# Approximate values from a learned model for possibly hypothetical materials (not calculations)

* orthorhombic Na6Ti10O23 (Amm2): ML-r2SCANh (remark: without LO-TO splitting) top zone-centre optical mode 935 cm^-1
* alpha-hafnium tetrafluoride: ML-r2SCAN (remark: without LO-TO splitting) top zone-centre optical mode 633 cm^-1
* orthorhombic Pu2Sc6Fe3Bi3O23 (Cmm2): ML-r2SCAN+U (remark: without LO-TO splitting) top zone-centre optical mode 705 cm^-1
* orthorhombic Cu2ZnSiSe2S2 (Fmm2): ML-r2SCAN (remark: without LO-TO splitting) top zone-centre optical mode 464 cm^-1
* tetragonal RbCS (I4/mmm): ML-r2SCAN (remark: without LO-TO splitting) top zone-centre optical mode 1681 cm^-1
* triclinic ScBi3S6 (P-1): ML-r2SCAN (remark: without LO-TO splitting) top zone-centre optical mode 329 cm^-1
* orthorhombic AgNbTe3 (Cmcm): ML-r2SCAN (remark: without LO-TO splitting) top zone-centre optical mode 216 cm^-1
* Al3GaSb4Te9Se3 (P-3m1): ML-r2SCAN+rVV10 (remark: without LO-TO splitting) top zone-centre optical mode 406 cm^-1
* rhombohedral LiSr3NbO6 (R-3c): ML-r2SCAN (remark: without LO-TO splitting) top zone-centre optical mode 740 cm^-1
* monoclinic InAl2As3 (Cc): ML-r2SCAN (remark: without LO-TO splitting) top zone-centre optical mode 366 cm^-1
* K2BaI4 (C2/m): ML-r2SCAN+rVV10 (remark: without LO-TO splitting) top zone-centre optical mode 131 cm^-1
* monoclinic SmCoB5O10 (P2_1/c): ML-r2SCAN+U (remark: without LO-TO splitting) top zone-centre optical mode 1381 cm^-1
* monoclinic Cu2ZnTiO4 (P2/m): ML-r2SCAN+U (remark: without LO-TO splitting) top zone-centre optical mode 734 cm^-1
* monoclinic PbLaGa3S7 (P2_1): ML-r2SCAN (remark: without LO-TO splitting) top zone-centre optical mode 400 cm^-1
* hexagonal AuAlO2 (P6_3/mmc): ML-r2SCAN (remark: without LO-TO splitting) top zone-centre optical mode 781 cm^-1
* rhombohedral RuIrF6 (R-3): ML-r2SCAN (remark: without LO-TO splitting) top zone-centre optical mode 576 cm^-1
* cubic AgTiCr4O8 (F-43m): ML-r2SCAN (remark: without LO-TO splitting) top zone-centre optical mode 711 cm^-1
* triclinic B8H10MnN12 (P-1): ML-r2SCAN+rVV10 (remark: without LO-TO splitting) top zone-centre optical mode 3402 cm^-1
* trigonal potassium hexafluorozirconate (K2ZrF6) (P-3m1): ML-r2SCAN (remark: without LO-TO splitting) top zone-centre optical mode 581 cm^-1
* triclinic indium manganite (MnInO3) (P-1): ML-r2SCAN+U (remark: without LO-TO splitting) top zone-centre optical mode 650 cm^-1
* cubic YbCu4Ag (F-43m): ML-r2SCAN (remark: without LO-TO splitting) top zone-centre optical mode 262 cm^-1
* hexagonal MgZn2Te3 (P6_422): ML-r2SCAN+rVV10 (remark: without LO-TO splitting) top zone-centre optical mode 265 cm^-1
* CaSe3O9 (P21): ML-r2SCAN (remark: without LO-TO splitting) top zone-centre optical mode 979 cm^-1
* monoclinic MgZr4Se8 (C2/m): ML-r2SCAN (remark: without LO-TO splitting) top zone-centre optical mode 268 cm^-1